Estimates, from a fitted model

Columns: ML-estimated characteristic Debye temperature [kelvin]; ML-estimated ΔH_f [eV atom⁻¹]
Ta0.8CoTe0.95Se0.05, 236, -0.34
YAlSn2, 253, -0.54
HoNi9Ge4, 345, -0.43
Hf3Si0.3P0.7, 265, -0.8
VSiIr, 412, -0.69
ErAl9Si6Ni4, 528, -0.43
cubic La3Be3Bi4 (I-43d), 217, -0.61
CaNi5P3, 426, -0.76